Surrogate-model predictions

Formula & Symmetry & Case & Functional & Remark & Result \\
\hline
cuprite (Cu2O) & - & one Ga atom in place of a host O atom with Sc occupying one Cu site as its nearest neighbour & ML-predicted HSE06 & shallow levels aren't counted & transition level above valence band (+3/+1) 0.04 eV \\
zinc-blende GaAs & - & complex of Al substituting for Ga and Nb in place of one Ga atom & ML-estimated HSE06 & - & equilibrium binding energy at the valence band's top -0.06 eV \\
anatase (TiO2) & - & one Zn atom in place of a host Ti atom directly beside Be on the Ti sublattice & ML-estimated HSE06 & shallow levels aren't counted & transition level for -1/-2 relative to the VBM 1.36 eV \\
litharge-type SnO & - & complex of Te replacing an O atom and Ti replacing a Sn atom & ML-estimated HSE06 & shallow levels aren't counted & E(+1/0) − E_VBM 0.11 eV \\
alpha-GaN & - & one Zr atom in place of a host Ga atom next to interstitial Cl & ML-estimated HSE06 & shallow levels aren't counted & ε(+1/0) measured down from the conduction band edge 1.14 eV \\
2H-MoS2 & - & S vacancy beside Zn replacing a Mo atom & ML-predicted HSE06 & shallow levels aren't counted & energy of the -2/-3 transition above the valence band top 1.27 eV \\
cubic BAs & F$\bar{4}$3m & interstitial vanadium diffusion, zinc-blende, q=+3 & surrogate HSE06 & - & migration barrier 2.37 eV \\
zinc-blende AlAs & - & nearest-neighbour pair of one Cr atom in an interstitial position and Li at a site normally held by Al & estimated HSE06 & shallow levels aren't counted & position of the +1/0 level above the VBM 0.19 eV \\
monoclinic HfO2 & - & nearest-neighbor pair of S substituting for O and P at a Hf site & ML-estimated HSE06 & shallow levels aren't counted & transition level above valence band (-1/-3) 5.02 eV \\
quartz-type GeO2 & - & Ba on Ge's site next to In on Ge's site & estimated HSE06 & - & binding energy associated with Ba_Ge(-2) + In_Ge(-1) → Ba_Ge–In_Ge(-3) -1.15 eV \\
NiSi & Pnma & vacancy-mediated lutetium diffusion, orthorhombic, on Si's site, paired with a vacancy of Si & estimated r2SCAN & - & hopping barrier for long-range diffusion 2.03 eV \\
alpha-quartz SiO2 & P3221 & one Cr atom in an interstitial position as a nearest neighbour of interstitial Na & ML-HSE06 & shallow levels aren't counted & ε(+3/+2) referenced to the valence band edge 1.67 eV \\
BN & F-43m & C on B's site next to interstitial Na & surrogate HSE06 & - & binding energy (positive if they attract) (Fermi level at the conduction band's bottom) 2.13 eV \\
fluorite CaF2 & - & Ga at a site normally held by Ca paired with Cl at an interstitial site at nearest-neighbour distance & ML-predicted HSE06 & - & binding energy (positive if they attract) (between neutral defects) 4.37 eV \\
α-Al2O3 & - & nearest-neighbor pair of a La_Al substitution and potassium substituting for aluminum & ML-estimated HSE06 & - & pair binding energy for a Fermi level at mid-gap 0.41 eV \\
β-Ga2O3 & - & interstitial Co next to interstitial H & estimated HSE06 & - & pair binding energy (Co_i(+1) + H_i(+1) → Co_i–H_i(+2)) -0.24 eV \\
bixbyite In2O3 & Ia-3 & complex of the K_In substitutional defect and the Cu interstitial at nearest-neighbour separation & ML-estimated HSE06 & shallow levels aren't counted & +2/+1 transition level relative to the CBM (downward) 2.51 eV \\
monoclinic ZrO2 & P21/c & As on Zr's site next to interstitial O & ML-estimated HSE06 & shallow levels aren't counted & charge transition level (+1/-1) below the conduction band minimum 3.05 eV \\
fcc Ir & - & Sr_Ir–V_Ir pair & ML-predicted r2SCAN & - & energy barrier for diffusion (excluding formation) 2.69 eV \\
4H-SiC & - & Cu(i)(-1) & estimated r2SCAN & - & hopping barrier for long-range diffusion 1.4 eV \\
cassiterite (SnO2) & - & single C atom replacing Sn with N on the O sublattice as its nearest neighbour & ML-HSE06 & shallow levels aren't counted & +3/+2 ionization level above the VBM 1.48 eV \\
W & Im-3m & B migration by the vacancy mechanism, bcc, on W's site, paired with a vacancy of W & surrogate r2SCAN & - & migration barrier 1.82 eV \\
zinc-blende GaSb & F-43m & Te_Sb-H_i pair & ML-HSE06 & shallow levels aren't counted & +2/0 level below the conduction band minimum 0.71 eV \\
MgO & Fm-3m & -1 state of interstitial Cu atoms, rock-salt & ML-predicted HSE06 & - & migration barrier 0.88 eV \\
InP & - & interstitial Ru atom, q = +1, zinc-blende & estimated r2SCAN & - & hopping barrier for long-range diffusion 0.87 eV \\
wurtzite AlN & - & tellurium on the nitrogen site next to a lithium interstitial & estimated HSE06 & - & binding energy associated with Te_N(-1) + Li_i(+1) → Te_N–Li_i(0) 1.59 eV \\
Si2N2O & Cmc21 & Cd substituting for Si and Be on the Si sublattice on neighbouring sites & ML-predicted HSE06 & shallow levels aren't counted & energy of the 0/-1 transition below the conduction band bottom 5.36 eV \\
hafnon, HfSiO4 & - & nearest-neighbour pair of Y substituting for Hf and Ga occupying one Si site & ML-HSE06 & shallow levels aren't counted & ε(+1/0) − E_V 0.23 eV \\
tetragonal SrTiO3 & - & La atom occupying a Sr site next to N at an O site & surrogate HSE06 & - & stabilization energy of the pair in La_Sr(+1) + N_O(+7) → La_Sr–N_O(+8) -0.27 eV \\
beta-Si3N4 & - & Ge-on-Si substitution and substitutional Zn on the Si site on neighbouring sites & estimated HSE06 & - & energy gain upon Ge_Si(0) + Zn_Si(0) → Ge_Si–Zn_Si(0) 0.08 eV \\
germanium & - & In on Ge's site next to Ta on Ge's site & estimated HSE06 & - & binding energy (positive if they attract) (between neutral defects) 1.21 eV \\
Si & - & B_Si–V_Si pair [+1], diamond-cubic & ML-predicted r2SCAN & - & migration barrier 2.13 eV \\